Source of all values: a machine-learned model estimating the named method's output, not calculations or measurements. Some random noise has been added.

Question: For Ni(001) on matlockite-structured BiOCl(001) with a sheet density of 4.0e14 boron atoms per cm² between them (remark: not checked against measurements), what is the work of adhesion (energy per area to part the interface into relaxed surfaces, leaving the impurity where the energy is lower) in ML-predicted r2SCAN? Answer: about 0.0 J m-2.
ML-predicted r2SCAN puts the relaxed separation work (lower of the values for leaving the impurity on the film or on the substrate) for an overlayer of Ir(111) on β-YF3-structured YF₃(111) with a sheet density of 5.0e14 boron atoms per cm² at the buried interface (remark: not checked against measurements) at 0.6 J m-2.
[ML-predicted r2SCAN+rVV10] The work of separation (relaxed, with the impurity staying on whichever surface gives the lower energy) for the Cu(001)/V-ended 211 MAX-structured V₂AlC(0001) stack with 3.0e14 atoms/cm² of chromium between the layers (remark: this method has passed no lab check, and failed one on pairs that react) is about 4.23 J m-2.
Within ML-predicted r2SCAN, the relaxed film-substrate work of separation for an interface holding carbon at a coverage of 1.30 ML between Pb(111) and X1 oxyorthosilicate-structured La₂SiO₅(100) (remark: not checked against measurements) comes to 0.02 J m-2.
The table lists the ML-predicted r2SCAN+rVV10 work of separation after relaxation for W(110) deposited over a sheet density of 1.3e15 chromium atoms per cm² on molybdenum disilicide-structured MoSi₂(101) (remark: this method has passed no lab check, and failed one on pairs that react) as 5.0 J m-2.
Next is Sb(0001) in contact with CuAl2-structured W₂B(101) across an interface containing fluorine impurities at 7.9e14 cm⁻² (remark: this method has passed no lab check, and failed one on pairs that react), where ML-predicted r2SCAN+rVV10 puts the interfacial work of separation (both surfaces relaxed, impurity retained by the one that binds it more strongly) at 0.44 J m-2.
We consider the Cu(111)/Ti-ended Mn5Si3-structured Ti₅Si₃(101̄1) junction incorporating an amount of nitrogen equivalent to 0.33 ML (remark: not checked against measurements), for which the ML-predicted r2SCAN work of separation (relaxed, with the impurity staying on whichever surface gives the lower energy) is 1.6 J m-2.
Entry for TiN(001) on α-MoB-structured MoB(112) with 6.5e14 atoms/cm² of manganese trapped beneath the film (remark: not checked against measurements): ML-predicted r2SCAN relaxed work of adhesion = 2.4 J m-2.
With the ML-predicted r2SCAN functional, the separation energy per unit area (after relaxation, impurity kept on the side that minimizes the energy) for Sn(100) bonded to calcium hexaboride-structured YB₆(111) with a sheet density of 2.6e14 nitrogen atoms per cm² in between (remark: not checked against measurements) works out to about 0.42 J m-2.
The ML-predicted r2SCAN value of the film-substrate work of separation (including relaxation, with the impurity remaining on the surface where it is more stable) for anti-CdI2-structured Ta₂C(011̄1) coated with Y(0001), with 1 ML of fluorine at the boundary (remark: not checked against measurements) is 1.9 J m-2.
[ML-predicted r2SCAN] The work of adhesion (energy per area to part the interface into relaxed surfaces, leaving the impurity where the energy is lower) for an interface holding fluorine at 8.0 atoms per nm² between Ir(001) and ruthenium diboride-structured RuB₂(110) (remark: not checked against measurements) is 0.1 J m-2.
System: VSi-ended A15-structured V₃Si(001) covered first with an amount of silicon equivalent to 0.67 ML and then with NiAl(110) (remark: not checked against measurements); functional: ML-predicted r2SCAN; work of separation: 2.2 J m-2.
ML-predicted r2SCAN predicts the work of separation (relaxed, with the impurity staying on whichever surface gives the lower energy) for an interface holding 12.2 carbon atoms per square nanometre between NiAl(110) and tungsten carbide-structured MoC(101̄0) (remark: not checked against measurements) to be 2.27 J m-2.
Property: relaxed separation energy per unit area; system: the Re(0001)/tugarinovite-structured MoO₂(010) interface with fluorine at a coverage of 0.54 ML (remark: this method has passed no lab check, and failed one on pairs that react); ML-predicted r2SCAN+rVV10 value: 2.22 J m-2.
Question: For the Mo(110)/A-type sesquioxide-structured La₂O₃(0001) junction incorporating hydrogen at a dose of 1.1e15 cm^-2 (remark: this method failed a lab check: a work of adhesion's change between two substrates), what is the work of separation (relaxed, with the impurity staying on whichever surface gives the lower energy) in ML-predicted r2SCAN+rVV10? Answer: 1.0 J m-2.
This section concerns the CoAl(110)/ZrO₂(1̄11) (baddeleyite type) junction incorporating 3.0 boron atoms per square nanometre (remark: this method failed a lab check: a work of adhesion's change between two substrates), whose interfacial work of separation (both surfaces relaxed, impurity retained by the one that binds it more strongly) in ML-predicted r2SCAN+rVV10 is 1.13 J m-2.
